1. BaCdCl4 (I41/a, No. 88): ML-r2SCAN+rVV10 conduction-band effective mass 0.49 m_e
2. Na4SrAs2 (Pmmn, No. 59): ML-r²SCAN conduction-band effective mass 0.140 m_e
3. Cs3Sn2(SeO4)2Cl3 (C2/m): ML-r²SCAN conduction-band effective mass 0.86 m_e
4. Rb3Au3Br8 (C2/c, No. 15): ML-r2SCAN+rVV10 conduction-band effective mass 0.43 m_e
5. CuV2O6 (C2/c, No. 15): ML-r2SCAN+U conduction-band effective mass 6.5 m_e
6. LiBaUN3 (C2/c, No. 15): ML-r²SCAN conduction-band effective mass 3.6 m_e
7. SrCa2Y6O12 (P1): ML-r²SCAN conduction-band effective mass 0.70 m_e
8. Ba3SrOs2O9 (P-3m1, No. 164): ML-r²SCAN conduction-band effective mass 1.77 m_e
9. Cr2Te4O11 (P21/c, No. 14): ML-r2SCAN+U conduction-band effective mass 4.7 m_e
10. SrCa2Mg9O12 (Pmmm, No. 47): ML-r²SCAN conduction-band effective mass 0.42 m_e
11. SrCaMg2TiN4 (Pm, No. 6): ML-r²SCAN conduction-band effective mass 0.97 m_e
12. SrSi(PO4)2 (C2/m, No. 12): ML-r²SCAN conduction-band effective mass 0.52 m_e
13. Ba3MgI2Cl2F4 (P21): ML-r²SCAN conduction-band effective mass 0.52 m_e
14. SrCaCrF7 (Pnma, No. 62): ML-r2SCAN+U conduction-band effective mass 13.3 m_e
15. BaSiNi2AuO8 (P21/m, No. 11): ML-HSE06 with spin-orbit coupling where it matters, over all directions conduction-band effective mass 3.2 m_e
16. Y2AgMo2HO9 (Pccn, No. 56): ML-r2SCAN+rVV10 conduction-band effective mass 3.6 m_e